Rough figures, taken from calculations and perturbed at random

Task: estimate the approximate HSE06 result for an extra H atom between lattice sites and Ta occupying one Hf site on neighbouring sites in polar orthorhombic HfO2.
Answer: transition level above valence band (+2/0) 3.68 eV

Q: What does approximate HSE06 give for nitrogen in place of one oxygen atom in α-Al2O3?
A: The ε(+1/0) referenced to the valence band edge is 1.36 eV.

Task: estimate the approximate HSE06 result for the V_B-V_N complex in cubic BN.
Answer: transition level above valence band (-1/-2) 2.85 eV